Values estimated by a neural network for materials that may not exist (not simulated directly)

We ran ML-r²SCAN on hexagonal Sn2Ga3NbLa3 (space group P-62m, #189) and found that its reflectance at a wavelength of 550 nm is 51.5 %.

We ran ML-r²SCAN on In5Co2Ni12As11 (space group P-3m1) and found that its reflectance at a wavelength of 550 nm is 51.3 %.